# ML estimates for materials that may not exist (not simulated directly)

crystal, symmetry, functional, remark, result
monolayer WSSe (S side down)/ZrSiTe, -, ML-r2SCAN+rVV10 with HSE06 band edges, this method failed a lab check, electron barrier 0.94 eV
Na3TiAg2As3O9, "Cmmm, #65", ML-r2SCAN+U, -, estimated band gap 1.92 eV